rhombohedral Cd₃Ni₇Ga₂ (R3̄m, no. 166) | ML-r2SCAN meta-GGA | small-sphere absorption in water over the 700–1350 nm range 4.51 μm²/μm³
cubic ordered In₀.₂₅Al₀.₇₅Sb (P4̄3m, no. 215) | ML-r2SCAN meta-GGA | shear wave velocity 2.53 km/s